Values estimated by a neural network for real and hypothetical materials

indium arsenide/In₀.₁₂₅Al₀.₇₅Ga₀.₁₂₅As₀.₆₈₇₅Sb₀.₃₁₂₅ on InP(001) | ML-HSE06+SOC (remark: this method failed a lab check) | conduction band offset ΔEc (positive if lower in InAs): 1.12 eV